Estimated by a model fitted to DFT

Q: What does ML-estimated r2SCAN+rVV10 give for hexagonal TiB2(0001) with a cubic ScSb(100) overlayer?
A: The work of interfacial separation is 3.11 J m-2.